# Neural-network predictions for known or invented materials

Task: estimate the ML-r²SCAN+rVV10 result for melt-quenched amorphous GeSeS (atomic ratio Ge:Se:S = 51:17:32) (remark: a learned potential made the glass).
Answer: mean coordination number 3

Task: estimate the ML-r²SCAN result for amorphous Co68Cr18Hf14 (remark: a learned potential made the glass).
Answer: mean coordination number 12